Formula	Space group	System	Method	Remark	Result
Ba₅Ga₂O₈	I4/mmm	T/K = 300	ML-r²SCAN	-	isotopically pure lattice thermal conductivity 1.89 W/(m K)
bilayer SrRh2O4	-	-	ML-r2SCAN+rVV10	this method failed a lab check	work of separation 0.427 J/m²
Hf on top of c-BN (110)	-	-	ML-r²SCAN	-	interface energy 1.33 J/m²
Ge₆O₁₇SbSr₄V	Cmmm	-	ML-r2SCAN+U	without LO-TO splitting	highest zone-center phonon frequency 836 cm⁻¹
BaFeSb₂	P4/nmm	-	ML-r²SCAN	-	bulk modulus 45.2 GPa
Y4Rh3Pt9	Pm-3m	-	ML-r²SCAN	-	shear modulus 76 GPa
Ca₂GeIrPt₃Zr₃(1-11) surface	P1	-	ML-r²SCAN	-	work function 3.51 eV
Co₇Ni(10-10) surface	P-6m2	-	ML-r²SCAN	-	work function 4.68 eV
film of trigonal MgI₂ (0001) on SiC (110) [F-43m]	-	-	ML-r2SCAN+rVV10 with HSE06 band edges	-	valence offset (film less substrate) -0.46 eV
Gd₆O₁₅S₄Se₂Zr₆	I4/mmm	T/K = 300	ML-r²SCAN	-	isotopically pure lattice thermal conductivity 4.8 W/(m K)
Ga₂MoO₆	F-43m	-	ML-HSE06	-	predicted band gap 4.75 eV
Cu2Mg2O3	Pmn21	-	ML-r²SCAN	-	predicted band gap 0.14 eV
film of orthorhombic SrCaSi (001) on tetragonal Ba₂ZrO₄ (001)	-	-	ML-r2SCAN+rVV10 with HSE06 band edges	-	valence offset (film less substrate) 3.87 eV
Sc8CuAg2	C2/m	-	ML-r²SCAN	-	predicted band gap 0.00 eV
C₂₁H₄₀N₈O₁₁	P1	-	ML-r2SCAN+rVV10	-	hole mass 14.1 m_e
Ca3Ga2O6	Cmc21	(100) surface	ML-r²SCAN	-	ionization potential 5.11 eV
Si₄SrTa₂Te₁₄	Cmm2	-	ML-r²SCAN	-	predicted band gap 0.70 eV
ScAu on O-terminated diamond(001)	-	-	ML-r²SCAN	-	interface energy -6.18 J/m²
ScTiZn	P-6m2	(11-22) surface	ML-r²SCAN	-	work function 3.61 eV
InO₆TaTi	P312	-	ML-r²SCAN	-	formation energy -2.82 eV per atom
AuBiW₅	R3m	-	ML-PBEsol with spin–orbit coupling	-	resistivity at 300 K 34.3 μΩ cm
AuO₆Pr₃	P2/m	-	ML-r²SCAN	-	static dielectric constant 16.7
Co₃Ni₄Pt₂	I4₁32	-	ML-r²SCAN	-	shear modulus 84 GPa
Ba4Sr3Ca	C2/m	-	ML-r²SCAN	-	plasma frequency 1.48 eV